Neural-network predictions.

crystal  symmetry  system  theory  remark  result
tetragonal MnFePt$_{4}$  #123  -  ML-optB86b-vdW  -  predicted band gap 0.00 eV
interface between TiAl$_{3}$ and CdTe(001)  -  -  ML-r²SCAN  -  interface energy 0.96 J/m²
Zr$_{0.9}$Ca$_{0.1}$O$_{1.681}$N$_{0.146}$ glass  -  -  ML-r2SCAN with HSE06's shift  a learned potential made the glass; this method failed a lab check  predicted Tauc gap 4.11 eV
Na2ScSbSe2S2  P-1  (10-1) surface  ML-r2SCAN+rVV10  -  ionization potential 4.81 eV
tetragonal Ba₃Hf₂PuN₆  P4̄2₁m, tetragonal  -  ML-r²SCAN  -  formation energy -1.45 eV/atom
tetragonal Ba$_{3}$Pu$_{2}$Te$_{7}$(001)  #139  -  ML-r²SCAN  -  surface energy 0.25 J/m2
orthorhombic Li$_{3}$Ag$_{2}$AuGa$_{4}$Fe$_{2}$O$_{12}$(001)  #63  -  ML-r²SCAN  -  ionization potential 3.44 eV
Ba2MgBi2  Cmc21  Pb on Bi's site  ML-HSE  further charges may be stable  transition level above valence band (0/-1) 0.21 eV